crystal & space group & case & functional & remark & result \\
\hline
zinc tin tantalum boron oxide glass (Sn/(Zn+Sn+Ta+B) = 0.29, Ta/(Zn+Sn+Ta+B) = 0.27, B/(Zn+Sn+Ta+B) = 0.1) & - & - & ML-DFT-r2SCAN & a learned potential made the glass & static k value 14.9 \\
gold tin germanide (Au$_{3}$SnGe$_{2}$) & Cmcm, #63 & (021) slab & ML-RPBE & - & COOH adsorption energy (RPBE) -0.06 eV \\
lead metaniobate (PbNb$_{2}$O$_{6}$) & Pnma, #62 & (201) slab & ML-DFT-r2SCAN & - & surface energy per unit area 0.69 J m-2 \\
Pd$_{12}$Ni$_{2}$Fe$_{2}$Nb$_{3}$Hf & Amm2, #38 & - & ML-DFT-r2SCAN & - & Drude plasma frequency 2.55 eV \\
Fe$_{2}$O$_{3}$–Si interface & - & - & ML-r2SCAN with hybrid band edges & a learned potential made the glass; this method failed a lab check & conduction band offset (CBO, Fe$_{2}$O$_{3}$ minus Si) 0.54 eV \\
In0.6875Ga0.3125As/GaAs0.375Sb0.625 on InP(001) & - & - & ML-HSE06 with spin–orbit coupling & this method failed a lab check & valence band offset ΔE$_{v}$ (positive if lower in GaAs$_{0.375}$Sb$_{0.625}$) -0.45 eV \\
Zr$_{8}$O$_{15}$H$_{2}$ & Pmm2, #25 & - & ML-DD-r2SCANH with spin-orbit coupling & - & predicted VBM–CBM gap 3.86 eV \\
RaMnP2O7(1-20) surface & P-1, No. 2 & from the bulk band edges & ML-r2SCAN+U & - & ionisation energy 6.00 eV \\
Hg$_{3}$Si$_{2}$O$_{6}$(OH)$_{2}$·2H$_{2}$O & Cc, #9 & - & ML-DFT-r2SCAN & without LO-TO splitting & ω$_{max}$(Γ) 3373 1/cm \\
In$_{0.125}$Ga$_{0.875}$As$_{0.1875}$Sb$_{0.8125}$/Al$_{0.8125}$Ga$_{0.1875}$As$_{0.3125}$Sb$_{0.6875}$ heterojunction, (110) orientation, at the in-plane lattice constant of InP & - & - & ML-HSE06 with spin–orbit coupling & this method failed a lab check & conduction band offset ΔE$_{c}$ (positive if lower in In$_{0.125}$Ga$_{0.875}$As$_{0.1875}$Sb$_{0.8125}$) 0.17 eV \\
Al$_{2}$Ge$_{2}$O$_{7}$ & P$\bar{3}$1m, #162 & - & ML-DFT-HSE06 & - & electronic dielectric constant 3.01 \\
yttrium(III) oxide (Y$_{2}$O$_{3}$) & Pbca, #61 & Y vacancy hopping, ion charge: 3, path: the easiest & ML-HSE06 on a learned potential's paths & - & activation barrier for hopping 2.33 eV \\
tantalum titanium bismuth oxide glass (Ti/(Ta+Ti+Bi) = 0.43, Bi/(Ta+Ti+Bi) = 0.14) & - & - & ML-DFT-r2SCAN & a learned potential made the glass & static k value 25.0 \\
actinium chromium oxide (Ac$_{3}$Cr$_{3}$O$_{11}$) & Pn$\bar{3}$, #201 & (111) slab & ML-DFT-r2SCAN & - & vacuum work function 4.85 eV \\
Pb$_{10}$TlKCs$_{12}$Br$_{18}$Cl$_{18}$ & P$\bar{1}$, #2 & - & ML-r2SCAN+rVV10 & - & bulk modulus K 19.5 GPa \\
Zn$_{2}$Rb$_{2}$K$_{2}$Cs$_{2}$O$_{5}$ & P2$_{1}$/m, #11 & - & ML-r2SCAN and r2SCAN+rVV10 & - & electronic dielectric constant 3.19 \\
Ta$_{2}$AlGaNa$_{4}$O$_{10}$(012) surface & Pmc2$_{1}$, #26 & - & ML-DFT-r2SCAN & - & ionisation energy 5.45 eV \\
SrCO$_{3}$ (100) [Pnma] contacted by NiAs (10$\bar{1}$0) [P6$_{3}$/mmc] & - & - & ML-r2SCAN+rVV10 with HSE06 band edges & this method failed a lab check & n-SBH 3.53 eV \\
TiRu on a Ge (110) substrate & - & - & ML-r2SCAN with HSE06 band edges & this method failed a lab check & n-SBH 0.48 eV \\
cesium lanthanum sulfide (CsLaS$_{2}$) & R$\bar{3}$m, #166 & - & ML-DFT-HSE06 & - & electronic dielectric constant 4.32 \\
Ti$_{3}$Se$_{4}$ (10$\bar{1}$0) [P6$_{3}$/m]/Ir (111) [Fm$\bar{3}$m] interface & - & - & ML-r2SCAN+rVV10 & this method failed a lab check & work per unit area to separate the interface into two free surfaces 2.49 J m-2 \\
yttrium tantalum oxide glass (Y$_{0.94}$Ta$_{0.06}$O$_{1.56}$) & - & - & ML-DFT-HSE06 & a learned potential made the glass & predicted bandgap with tail states 4.78 eV \\
SrZrO$_{3}$ (100) [Pm$\bar{3}$m] contacted by TiAl$_{3}$ (001) [I4/mmm] & - & - & ML-r2SCAN+rVV10 with HSE06 band edges & this method failed a lab check & n-SBH 1.07 eV \\
nickel monoboride (NiB) & Cmcm, #63 & B–Ni exchange defect, charge: 0 & ML-DFT-r2SCAN & - & swap energy ΔE$_{swap}$ for two nearby atoms 3.04 eV \\